Properties predicted by machine learning for real and hypothetical materials (not first-principles results):

When crystalline PdTc on amorphous ZrO2 with 2 O/nm² between them is calculated with ML-r²SCAN (remark: a learned potential made the glass; this method failed a lab check), the effective work function is 4.7 eV.
We ran ML-r²SCAN on amorphous Al$_2$O$_3$ covered by crystalline Mo$_3$Sc, with 2 O/nm² at the interface (remark: a learned potential made the glass; this method failed a lab check) and found that its effective work function is 3.8 eV.
When AgSc on amorphous ZrO2 is calculated with ML-r²SCAN (remark: a learned potential made the glass; this method failed a lab check), the effective work function is 3.6 eV.
We ran ML-r²SCAN on amorphous ZrO$_2$ covered by Pt$_3$Mg, with 2 O/nm² at the interface (remark: a learned potential made the glass; this method failed a lab check) and found that its effective work function is 4.9 eV.
We ran ML-r²SCAN on amorphous SiO$_2$ covered by Rh$_3$Tc (remark: a learned potential made the glass; this method failed a lab check) and found that its effective work function is 4.5 eV.
We ran ML-r²SCAN on amorphous Al$_2$O$_3$ covered by largely disordered AuHf (remark: a learned potential made the glass; this method failed a lab check) and found that its effective work function is 3.8 eV.
When amorphous HfO$_2$ covered by largely disordered Zr$_3$Ni, with 2 O/nm² at the interface is calculated with ML-r²SCAN (remark: a learned potential made the glass; this method failed a lab check), the effective work function is 3.6 eV.
We ran ML-r²SCAN on amorphous ZrO$_2$ covered by crystalline V$_3$ZrC$_4$ (remark: a learned potential made the glass; this method failed a lab check) and found that its effective work function is 4.2 eV.
We ran ML-r²SCAN on amorphous HfO$_2$ covered by OsY (remark: a learned potential made the glass; this method failed a lab check) and found that its effective work function is 3.3 eV.
We ran ML-r²SCAN on amorphous SiO$_2$ covered by BaRu (remark: a learned potential made the glass; this method failed a lab check) and found that its effective work function is 2.8 eV.
We ran ML-r²SCAN on amorphous SiO$_2$ covered by Ag$_3$Co (remark: a learned potential made the glass; this method failed a lab check) and found that its effective work function is 4.0 eV.
When amorphous Al$_2$O$_3$ covered by crystalline V$_3$MoN$_4$ is calculated with ML-r²SCAN (remark: a learned potential made the glass; this method failed a lab check), the effective work function is 3.8 eV.
We ran ML-r²SCAN on amorphous ZrO$_2$ covered by crystalline Zr$_3$NbTa$_4$ (remark: a learned potential made the glass; this method failed a lab check) and found that its effective work function is 3.7 eV.
When GaLu on amorphous ZrO2 with 4.5 O/nm² between them is calculated with ML-r²SCAN (remark: a learned potential made the glass; this method failed a lab check), the effective work function is 3.5 eV.
When amorphous Al$_2$O$_3$ covered by crystalline Mo$_3$Ti, with 4.5 O/nm² at the interface is calculated with ML-r²SCAN (remark: a learned potential made the glass; this method failed a lab check), the effective work function is 4.3 eV.
We ran ML-r²SCAN on amorphous SiO$_2$ covered by Ti$_3$Rh (remark: a learned potential made the glass; this method failed a lab check) and found that its effective work function is 3.8 eV.
When amorphous Al$_2$O$_3$ covered by LuZr is calculated with ML-r²SCAN (remark: a learned potential made the glass; this method failed a lab check), the effective work function is 3.5 eV.
We ran ML-r²SCAN on amorphous ZrO$_2$ covered by crystalline HfTiN$_2$ (remark: a learned potential made the glass; this method failed a lab check) and found that its effective work function is 3.5 eV.
We ran ML-r²SCAN on amorphous Al$_2$O$_3$ covered by crystalline OsY (remark: a learned potential made the glass; this method failed a lab check) and found that its effective work function is 3.3 eV.
We ran ML-r²SCAN on amorphous ZrO$_2$ covered by crystalline TaZrC$_2$ (remark: a learned potential made the glass; this method failed a lab check) and found that its effective work function is 3.9 eV.
When amorphous HfO$_2$ covered by crystalline SrSc is calculated with ML-r²SCAN (remark: a learned potential made the glass; this method failed a lab check), the effective work function is 3.3 eV.
We ran ML-r²SCAN on amorphous HfSiO$_4$ covered by ScTi (remark: a learned potential made the glass; this method failed a lab check) and found that its effective work function is 3.7 eV.
When amorphous HfO$_2$ covered by largely disordered SbTc, with 2 O/nm² at the interface is calculated with ML-r²SCAN (remark: a learned potential made the glass; this method failed a lab check), the effective work function is 4.8 eV.
When Pt3Re on amorphous SiO2 is calculated with ML-r²SCAN (remark: a learned potential made the glass; this method failed a lab check), the effective work function is 4.9 eV.